MgHg2O3 in Cmc21, orthorhombic, (025) surface, from the bulk band edges by ML-HSE06 => electron affinity (EA) 5.3 eV
Zn2CoB2O6 in P21/m, monoclinic, (101) surface, from the bulk band edges by ML-r2SCAN+U => electron affinity (EA) 3.1 eV
ordered CaMg2InSe2.5S1.5 in C2, monoclinic, (20-1) surface, from the bulk band edges by ML-r²SCAN => electron affinity (EA) 3.3 eV
Ba2YAlO5 in P21/c, monoclinic, (100) surface, from the bulk band edges by ML-HSE06 => electron affinity (EA) 1.0 eV
FeGdO3 in R-3, (10-11) surface, from the bulk band edges by ML-HSE06 => electron affinity (EA) 2.5 eV
strontium dichloride in Pnma, orthorhombic, (100) surface, from the bulk band edges by ML-HSE06 => electron affinity (EA) 1.6 eV
GeBi2S4 in Pbam, orthorhombic, (010) surface, from the bulk band edges by ML-HSE06 => electron affinity (EA) 4.3 eV
TlBa2F12 in P-1, triclinic, (101) surface, from the bulk band edges by ML-HSE06 => electron affinity (EA) 6.8 eV
BaTiKF7 in P2/c, (010) surface, from the bulk band edges by ML-HSE06 => electron affinity (EA) 3.1 eV
Ra2SrWO6 in I4/m, tetragonal, (100) surface, from the bulk band edges by ML-HSE06 => electron affinity (EA) 2.0 eV
Ag2MgGeS4 in Pmn21, (010) surface, from the bulk band edges by ML-HSE06 => electron affinity (EA) 3.9 eV
InAlAsP in R3m, (11-20) surface, from the bulk band edges by ML-HSE06 => electron affinity (EA) 3.7 eV
NaSm3Mg3SiS10 in P63, hexagonal, (10-10) surface, from the bulk band edges by ML-HSE06 (remark: 4f levels left out) => electron affinity (EA) 3.1 eV
BaSb2MnS5 in I4/mcm, tetragonal, (001) surface, from the bulk band edges by ML-HSE06 => electron affinity (EA) 4.1 eV
Cd4Te3S in R3m, (10-17) surface, from the bulk band edges by ML-HSE06 => electron affinity (EA) 4.6 eV
cubic double perovskite strontium magnesium tungstate, (111) surface, from the bulk band edges by ML-HSE06 => electron affinity (EA) 0.6 eV
silver bismuth disulfide in C2/c, monoclinic, (31-2) surface, from the bulk band edges by ML-HSE06 => electron affinity (EA) 3.7 eV
SrB2S4 in Cc, (010) surface, from the bulk band edges by ML-HSE06 => electron affinity (EA) 2.7 eV
RbSrO2 in P63/mmc, hexagonal, (10-12) surface, from the bulk band edges by ML-r²SCAN => electron affinity (EA) 0.4 eV
Fe2HgTiSe2S2 in C2, monoclinic, (001) surface, from the bulk band edges by ML-r²SCAN => electron affinity (EA) 4.8 eV
Ba2PbTiO6 in R-3m, (0001) surface, from the bulk band edges by ML-HSE06 => electron affinity (EA) 2.1 eV
Sr2Bi2O2Se3 in C2/m, monoclinic, (001) surface, from the bulk band edges by ML-HSE06 => electron affinity (EA) 3.4 eV
ordered K0.5Na0.5I in R-3m, rhombohedral, (10-14) surface, from the bulk band edges by ML-HSE06 => electron affinity (EA) 1.4 eV
CdSi5GeAs4 in Cm, monoclinic, (11-1) surface, from the bulk band edges by ML-r²SCAN => electron affinity (EA) 4.1 eV